Estimated by a model fitted to DFT

Task: estimate the ML-estimated HSE06 result for Sr occupying one B site as a nearest neighbour of the Ca_B substitutional defect in c-BN.
Answer: binding energy (attraction positive) for Ca_B(0) + Sr_B(0) → Ca_B–Sr_B(0) 1.88 eV

Task: estimate the surrogate HSE06 result for Ag occupying one Ga site with an extra N atom between lattice sites as its nearest neighbour in beta-Ga2O3.
Answer: binding energy with pair and constituents neutral 2.59 eV

Task: estimate the surrogate HSE06 result for P occupying one Si site directly beside Zr on the Si sublattice in beta-Si3N4 (space group P63/m) (remark: shallow levels aren't counted).
Answer: -2/-3 charge-state transition energy above the VBM 5 eV

Q: What does estimated r2SCAN give for the -4 state of vacancy-assisted Mn on Al sites (with V_Al) in AlN (wurtzite)?
A: The migration barrier is 2.29 eV.

Q: What does ML-predicted r2SCAN give for I(i)(-1) in GeO2 (space group P3121) (α-quartz)?
A: The activation energy for migration is 0.35 eV.

Task: estimate the surrogate HSE06 result for Hf on the La sublattice immediately neighbouring Zn substituting for La in hexagonal La2O3 (remark: shallow levels aren't counted).
Answer: ε(-2/-3) − E_V 5.09 eV

Task: estimate the ML-predicted HSE06 result for a nearest-neighbor pair of substitutional indium on the copper sublattice and germanium replacing a copper atom in Cu2O (space group Pn-3m).
Answer: energy lowering upon pairing, Ge_Cu(0) + In_Cu(0) → Ge_Cu–In_Cu(0) 0.18 eV

Q: What does ML-predicted r2SCAN give for N migration by the interstitial mechanism in SiC (space group F-43m) (3C, charge -1)?
A: The activation energy for migration is 2.34 eV.

Q: What does estimated HSE06 give for the S_O-Si_In pair in c-In2O3 (remark: shallow levels aren't counted)?
A: The +3/+1 charge-state transition energy above the VBM is 1.5 eV.

Q: What does ML-predicted HSE06 give for Ga occupying one O site next to the Na interstitial in monoclinic ZrO2 (space group P21/c) (remark: shallow levels aren't counted)?
A: The +1/0 level, VBM-referenced is 2.94 eV.

Task: estimate the ML-predicted HSE06 result for a Cu atom at an interstitial site beside Y in place of one Hf atom in polar orthorhombic HfO2.
Answer: binding energy of the complex formed via Y_Hf(-1) + Cu_i(-3) → Y_Hf–Cu_i(-4) 0 eV

Q: What does ML-r2SCAN give for In_Ni + V_Ni complex in orthorhombic NiSi?
A: The activation energy for migration is 2.6 eV.

Q: What does estimated HSE06 give for Zr on Sr's site next to interstitial Ti in tetragonal SrTiO3 (space group I4/mcm) (remark: shallow levels aren't counted)?
A: The +3/+2 transition level relative to the CBM (downward) is 0.22 eV.

Q: What does ML-predicted HSE06 give for a vacancy on the O sublattice directly beside a single Fe atom replacing Si in sinoite (Si2N2O) (remark: shallow levels aren't counted)?
A: The ε(+1/0) − E_V is 1.83 eV.

Q: What does ML-estimated HSE06 give for the Cl_Si-Cr_i pair in diamond cubic Si?
A: The complex binding energy for total charge +1 is 1.47 eV.

Task: estimate the ML-estimated HSE06 result for Ge on Hf's site next to Na on Zr's site in Hf0.5Zr0.5O2 in hafnia's polar orthorhombic form, with Hf and Zr in alternate (001) planes.
Answer: defect-pair binding energy for Ge_Hf(-2) + Na_Zr(-3) → Ge_Hf–Na_Zr(-5) -0.56 eV